| formula | space group | theory | remark | result |
|---|---|---|---|---|
| KHC4O4Br2 | No. 1 | ML-r2SCAN meta-GGA | without LO-TO splitting | highest-frequency Γ mode without LO–TO splitting 2505 cm⁻¹ |
| Pd5B2 (100) deposited on PdGe (111) | - | ML-r²SCAN+rVV10 | this method failed a lab check | work of separation 3.0 J/m2 |